| compound | theory | result |
|---|---|---|
| cubic LiI(110)/orthorhombic FeP2(010), lattice match 2 | ML-r2SCAN+rVV10 with HSE06 band edges | valence band discontinuity ΔEv (positive if higher in LiI) -0.92 eV |
| orthorhombic BeSiN2(010)/orthorhombic CaSc2O4(001) | ML-r2SCAN+rVV10 with HSE06 band edges | valence band discontinuity ΔEv (positive if higher in BeSiN2) 0.84 eV |
| hexagonal InN(10-10)/rhombohedral Ba3V2O8(0001) | ML-r2SCAN+rVV10 with HSE06 band edges | valence band discontinuity ΔEv (positive if higher in InN) 2.50 eV |
| F-43m AlP(110) on I4/mmm Sr2TiO4(110) | ML-r2SCAN+rVV10 with HSE06 band edges | valence band discontinuity ΔEv (positive if higher in AlP) 2.54 eV |
| monoclinic BiSe2(10-1)/CdO(100) (F-43m) | ML-r2SCAN+rVV10 with HSE06 band edges | valence band discontinuity ΔEv (positive if higher in BiSe2) 1.24 eV |
| cubic NaF(100)/rhombohedral RbLaSe2(10-14) | ML-r2SCAN+rVV10 with HSE06 band edges | valence band discontinuity ΔEv (positive if higher in NaF) -4.45 eV |
| rhombohedral Ba3Nb2O8(01-12)/tetragonal CsAgO(110) | ML-r2SCAN+rVV10 with HSE06 band edges | valence band discontinuity ΔEv (positive if higher in Ba3Nb2O8) -1.86 eV |
| trigonal SrZn2As2(0001)/trigonal AgScSe2(10-14) | ML-r2SCAN+rVV10 with HSE06 band edges | valence band discontinuity ΔEv (positive if higher in SrZn2As2) 0.37 eV |